Estimated by a model fitted to DFT

At the ML-estimated r²SCAN+rVV10 level, AgMg(110) on NaTaO3(010) (orthorhombic perovskite structure) (remark: this method failed a lab check: a work of adhesion's change between two substrates) shows a W_sep of 0.73 J/m^2. At the ML-estimated r²SCAN+rVV10 level, a cubic TiW(111) [bcc (111)]/bcc Na(111) junction shows a W_sep of 1.23 J/m^2. At the ML-estimated r²SCAN+rVV10 level, a cubic GaP(100)/orthorhombic BaI2(100) junction shows a W_sep of 0.76 J/m^2. At the ML-estimated r²SCAN+rVV10 level, Pm-3m HfRu(110) on Fm-3m RbI(110) (remark: this method failed a lab check: work of separation) shows a W_sep of 0.48 J/m^2. At the ML-estimated r²SCAN+rVV10 level, a L12 ScRh3(111)/PbFCl-type NdSF(001) junction (remark: this method failed a lab check: work of separation) shows a W_sep of 1.97 J/m^2. At the ML-estimated r²SCAN+rVV10 level, an α-NdB3O6(10-1)/orthorhombic KNbO3(100) junction shows a W_sep of 0.62 J/m^2. At the ML-estimated r²SCAN+rVV10 level, a monoclinic Nb2Se3(10-1)/AlB2-type YSi2(11-20) junction shows a W_sep of 0.62 J/m^2. According to ML-estimated r²SCAN+rVV10, a MAX-phase Zr2InN(0001)/tetragonal V3B2(201) junction has a W_sep of 4.4 J/m^2. According to ML-estimated r²SCAN+rVV10, Pb(001) on B-ended YB2(0001) (aluminium diboride structure) (remark: this method has passed no lab check, and failed one on pairs that react) has a W_sep of 2.2 J/m^2. According to ML-estimated r²SCAN+rVV10, a tetragonal HfSiS(001)/tetragonal BaHI(001) junction (remark: this method failed a lab check: work of separation) has a W_sep of 0.21 J/m^2. According to ML-estimated r²SCAN+rVV10, a cubic KBr(110)/orthorhombic BaZnOS(110) junction has a W_sep of 0.68 J/m^2. At the ML-estimated r²SCAN+rVV10 level, a CsCl-type TbZn(100)/rutile IrO2(110) junction shows a W_sep of 5.52 J/m^2. According to ML-estimated r²SCAN+rVV10, a tetragonal MoO2(100)/C40 NbGe2(10-10) junction has a W_sep of 1.67 J/m^2. At the ML-estimated r²SCAN+rVV10 level, a fcc Al(111)/cubic BaF2(111) junction (remark: this method failed a lab check: work of separation) shows a W_sep of 0.49 J/m^2. According to ML-estimated r²SCAN+rVV10, P63/mmc TaS2(0001) on I4/mcm Co2B(101) has a W_sep of 1.56 J/m^2. At the ML-estimated r²SCAN+rVV10 level, a hexagonal Nb4AlC3(0001)/hexagonal Co(0001) junction shows a W_sep of 4.65 J/m^2.